Approximate values from a learned model for known or invented materials.

Hf<sub>2</sub>Fe [#139] / ML-DFT-r2SCAN / estimated band gap 0.00 eV
Zn4TiGe2SiN8 [Pc] / ML-r2SCANh / estimated band gap 3.88 eV
ThAu<sub>2</sub>InAl [#129] / ML-DFT-r2SCAN / estimated band gap 0.00 eV
Ba<sub>7</sub>La<sub>18</sub>Ga<sub>5</sub>Pd<sub>2</sub>Ru<sub>7</sub> [#38] / ML-DFT-r2SCAN / estimated band gap 0.00 eV